crystal; space group; system; method; remark; result
Pd4CuO8; F-43m; -; ML-r²SCAN; -; predicted band gap 0.00 eV
amorphous Si60Sc28Y12 oxynitride with 6% N; -; -; ML-r²SCAN; a learned potential made the glass; formation energy -3.09 eV atom⁻¹
HfTa2; Cmcm; (001) face; ML-r²SCAN; -; electron work function 4.54 eV
SrCa3Ac2Sb2O12; P-3m1; -; ML-r²SCAN; -; r2SCAN-calculated ε_inf 3.77
NaVO3; Cmcm; -; ML-HSE; -; optical permittivity ε_opt 3.01
Sr3Bi4; Fdd2; Sn substitutional on Bi, at the chemical potential limit most favorable to the defect; ML-r²SCAN+rVV10 with HSE06 band edges; further charges may be stable; formation energy for E_F in the middle of the band gap 0.55 eV
In0.5625Ga0.4375As/Hg0.3125Mg0.6875S on GaAs(001); -; -; ML-HSE06 + spin-orbit coupling; this method failed a lab check; valence band offset E_v(In0.5625Ga0.4375As) − E_v(Hg0.3125Mg0.6875S) 1.76 eV
I4/mmm Ca4Sb2O(001) on Fd-3m Ge(110); -; -; ML-r²SCAN+rVV10; this method failed a lab check; ideal work of separation (W_sep) 0.73 J/m^2